Surrogate-model predictions for real and hypothetical materials (not first-principles results).

compound  space group  functional  direct absorption at 589 nm [per μm]
Tl2ZnNiF6  Fm-3m  ML-r²SCAN+U shifted to the HSE06 gap  0.0
WN3O8  Aea2  ML-r²SCAN+rVV10 shifted to the HSE06 gap  0.1